Machine-learning estimates, not calculations

Crystal & Symmetry & Case & Method & Result \\
\hline
monoclinic gallium sesquioxide & - & C_O-Ga_O pair & ML-predicted HSE & pairing energy (neutral defects, > 0 is attractive) 2.01 eV \\
monoclinic hafnium(IV) oxide & - & Nb_Hf-P_O pair & ML-estimated HSE & pairing energy ((Nb_Hf–P_O)⁴⁺ from Nb_Hf⁺ + P_O³⁺, > 0 is attractive) -0.15 eV \\
4H-carborundum & P6₃mc, hexagonal & Si_C-Clᵢ pair & surrogate HSE & pairing energy ((Si_C–Clᵢ)²⁺ from Si_C⁺ + Clᵢ⁺, > 0 is attractive) 0.7 eV \\
wurtzite beryllium monoxide & P6₃mc, hexagonal & Crᵢ-Hᵢ pair & ML-estimated HSE & pairing energy ((Crᵢ–Hᵢ)³⁻ from Crᵢ²⁻ + Hᵢ⁻, > 0 is attractive) -0.45 eV \\
monoclinic ZrO2 & P21/c & In on Zr's site next to Ta on Zr's site & ML-predicted HSE & pairing energy ((In_Zr–Ta_Zr)²⁺ from In_Zr⁺ + Ta_Zr⁺, > 0 is attractive) -0.05 eV \\
cubic diindium trioxide & - & Ca_In-Si_In pair & ML-predicted HSE & pairing energy ((Ca_In–Si_In)²⁺ from Ca_In⁺ + Si_In⁺, > 0 is attractive) 0.77 eV \\
elemental silicon-I & - & Se_Si-Crᵢ pair & surrogate HSE & pairing energy ((Se_Si–Crᵢ)⁰ from Se_Si⁰ + Crᵢ⁰, > 0 is attractive) 0.98 eV \\
zincblende gallium monoarsenide & F-43m, cubic & Ca_Ga-Na_Ga pair & ML-predicted HSE & pairing energy (p-type limit, EF = Ev, > 0 is attractive) 0.39 eV \\
beta-trisilicon tetranitride & - & Ca_Si-Ge_Si pair & ML-predicted HSE & pairing energy ((Ca_Si–Ge_Si)⁺ from Ca_Si⁺ + Ge_Si⁰, > 0 is attractive) 0.21 eV \\
α-aluminum(III) oxide & R-3c, rhombohedral & C_Al-Cuᵢ pair & ML-estimated HSE & pairing energy ((C_Al–Cuᵢ)⁴⁺ from C_Al⁺ + Cuᵢ³⁺, > 0 is attractive) 0.3 eV \\
rhombohedral lanthanum aluminium oxide & - & Be_La-Ti_La pair & ML-predicted HSE & pairing energy ((Be_La–Ti_La)⁰ from Be_La⁻ + Ti_La⁺, > 0 is attractive) 0.58 eV \\
hexagonal germanium(IV) oxide & - & La_Ge-Zn_Ge pair & ML-HSE & pairing energy ((La_Ge–Zn_Ge)⁰ from La_Ge⁰ + Zn_Ge⁰, > 0 is attractive) 1.93 eV \\
zincblende Si₀.₅Ge₀.₅ & - & C_Ge-S_Si pair, an ordered alloy & ML-HSE & pairing energy ((C_Ge–S_Si)⁰ from C_Ge⁰ + S_Si⁰, > 0 is attractive) 0.72 eV \\
CaF2 & Fm-3m & Na on Ca's site next to S on F's site & ML-HSE & pairing energy ((Na_Ca–S_F)³⁺ from Na_Ca⁰ + S_F³⁺, > 0 is attractive) 2.5 eV \\
cubic diamond (carbon) & - & Clᵢ-Nᵢ pair & ML-HSE & pairing energy (neutral defects, > 0 is attractive) 4.12 eV \\
rocksalt magnesium monoxide & - & I_O-Te_O pair & ML-HSE & pairing energy (neutral defects, > 0 is attractive) 0.42 eV \\
wurtzite zinc monoxide & P6₃mc, hexagonal & S_O-Niᵢ pair & ML-HSE & pairing energy (neutral defects, > 0 is attractive) 0.15 eV \\
disilicon dinitride oxide & Cmc2₁, orthorhombic & Nb_Si-S_N pair & surrogate HSE & pairing energy ((Nb_Si–S_N)²⁻ from Nb_Si⁻ + S_N⁻, > 0 is attractive) 0.07 eV \\
2H-aluminium nitride & - & Cl_N-Feᵢ pair & surrogate HSE & pairing energy ((Cl_N–Feᵢ)⁴⁺ from Cl_N²⁺ + Feᵢ²⁺, > 0 is attractive) -2.01 eV \\
InGaZnO4 & P2/m & Al on Ga's site next to Cd on Ga's site, an ordered alloy & surrogate HSE & pairing energy (EF = Ev + Eg/2, > 0 is attractive) 0.07 eV \\
wurtzite GaN & P63mc & C on N's site next to K on Ga's site & ML-HSE & pairing energy ((C_N–K_Ga)³⁻ from C_N⁻ + K_Ga²⁻, > 0 is attractive) -1.66 eV \\
low quartz (silicon(IV) oxide) & - & Ag_Si-Hᵢ pair & estimated HSE & pairing energy (neutral defects, > 0 is attractive) 6.39 eV \\
h-boron nitride & P6₃/mmc, hexagonal & lithium interstitial defect adjacent to a vanadium interstitial defect & surrogate HSE & pairing energy ((Liᵢ–vanadiumᵢ)²⁺ from Liᵢ⁺ + vanadiumᵢ⁺, > 0 is attractive) -0.62 eV \\
2H-moly disulfide & P6₃/mmc, hexagonal & F_S-Niᵢ pair & ML-predicted HSE & pairing energy ((F_S–Niᵢ)⁰ from F_S⁰ + Niᵢ⁰, > 0 is attractive) 0.49 eV \\